Estimated by a model fitted to DFT

beta-Si3N4 in P63/m, Li on Si's site next to Ti on Si's site by ML-HSE06 hybrid DFT (remark: shallow levels aren't counted) → E(+1/0) - E_VBM 0.27 eV
zinc-blende cadmium(II) telluride in F-43m, #216, carbon substitutional on cadmium adjacent to a gallium substitutional on cadmium by ML-estimated HSE06 hybrid DFT (remark: shallow levels aren't counted) → E(+3/+1) - E_VBM 0.66 eV
zinc-blende gallium monophosphide, copper substitutional on gallium adjacent to an indium substitutional on gallium by surrogate HSE06 hybrid DFT (remark: shallow levels aren't counted) → E(-1/-2) - E_VBM 0.8 eV
β-Ga2O3 in C2/m, Sn on Ga's site next to interstitial N by ML-HSE06 hybrid DFT (remark: shallow levels aren't counted) → E(+2/+1) - E_VBM 1.91 eV
monoclinic zirconium oxide in P2_1/c, #14, tantalum substitutional on zirconium adjacent to the zirconium self-interstitial by estimated HSE06 hybrid DFT (remark: shallow levels aren't counted) → E(0/-1) - E_VBM 4.83 eV
diamond-cubic germanium in Fd-3m, #227, substitutional sulfur dopant adjacent to interstitial carbon by surrogate HSE06 hybrid DFT (remark: shallow levels aren't counted) → E(+1/0) - E_VBM 0.01 eV
α-tin(II) oxide, potassium substitutional on tin adjacent to a silicon substitutional on tin by estimated HSE06 hybrid DFT (remark: shallow levels aren't counted) → E(0/-1) - E_VBM 0.12 eV
wurtzite gallium mononitride, silver substitutional on gallium adjacent to a sodium substitutional on gallium by ML-predicted HSE06 hybrid DFT (remark: shallow levels aren't counted) → E(0/-1) - E_VBM 0.92 eV
monoclinic ordered Hf0.5Zr0.5O2 in Pc, #7, copper substitutional on zirconium adjacent to an antimony substitutional on hafnium, ordered alloy by ML-predicted HSE06 hybrid DFT (remark: shallow levels aren't counted) → E(-1/-2) - E_VBM 2.88 eV
InGaZnO4 in P2/m, B on In's site next to K on Ga's site, an ordered alloy by ML-predicted HSE06 hybrid DFT (remark: shallow levels aren't counted) → E(0/-1) - E_VBM 1.26 eV
hexagonal lanthanum(III) oxide, boron substitutional on lanthanum adjacent to a boron substitutional on lanthanum by ML-predicted HSE06 hybrid DFT (remark: shallow levels aren't counted) → E(0/-2) - E_VBM 4.35 eV
α-quartz silicon(IV) oxide in P3_221, #154, niobium substitutional on silicon adjacent to interstitial lithium by ML-predicted HSE06 hybrid DFT (remark: shallow levels aren't counted) → E(0/-1) - E_VBM 7.28 eV
CaF2 in Fm-3m, N on F's site next to Ta on Ca's site by surrogate HSE06 hybrid DFT (remark: shallow levels aren't counted) → E(+2/+1) - E_VBM 3.45 eV
monoclinic hafnium dioxide in P2_1/c, #14, lanthanum substitutional on hafnium adjacent to the oxygen self-interstitial by ML-predicted HSE06 hybrid DFT (remark: shallow levels aren't counted) → E(+1/0) - E_VBM 1.22 eV
cubic boron monoarsenide, chlorine substitutional on arsenic adjacent to interstitial nitrogen by estimated HSE06 hybrid DFT (remark: shallow levels aren't counted) → E(0/-1) - E_VBM 1.76 eV
wurtzite ZnO in P63mc, Ca on Zn's site next to a vacancy of Zn by estimated HSE06 hybrid DFT (remark: shallow levels aren't counted) → E(-1/-2) - E_VBM 1.2 eV
zircon (ZrSiO4), barium substitutional on silicon adjacent to a hafnium substitutional on silicon by ML-predicted HSE06 hybrid DFT (remark: shallow levels aren't counted) → E(+2/+1) - E_VBM 0.65 eV
bromellite (beryllium monoxide), beryllium-site vacancy adjacent to interstitial sodium by ML-estimated HSE06 hybrid DFT (remark: shallow levels aren't counted) → E(0/-1) - E_VBM 1.68 eV
orthorhombic Si2N2O (disilicon dinitride oxide) in Cmc2_1, #36, gallium substitutional on silicon adjacent to a silicon-site vacancy by ML-predicted HSE06 hybrid DFT (remark: shallow levels aren't counted) → E(+1/0) - E_VBM 0.86 eV
C-type yttrium(III) oxide, hafnium substitutional on yttrium adjacent to a lithium substitutional on yttrium by surrogate HSE06 hybrid DFT (remark: shallow levels aren't counted) → E(0/-1) - E_VBM 1.07 eV
C in Fd-3m, Be on C's site next to Be on C's site by surrogate HSE06 hybrid DFT (remark: shallow levels aren't counted) → E(-1/-2) - E_VBM 3.22 eV
hafnon (hafnium(IV) silicate), carbon substitutional on silicon adjacent to an yttrium substitutional on hafnium by surrogate HSE06 hybrid DFT (remark: shallow levels aren't counted) → E(0/-1) - E_VBM 1.39 eV
zinc-blende InP in F-43m, B on In's site next to P on In's site by surrogate HSE06 hybrid DFT (remark: shallow levels aren't counted) → E(+1/0) - E_VBM 0.98 eV
theta-aluminium oxide, interstitial cobalt adjacent to interstitial nickel by ML-predicted HSE06 hybrid DFT (remark: shallow levels aren't counted) → E(+4/+3) - E_VBM 1.41 eV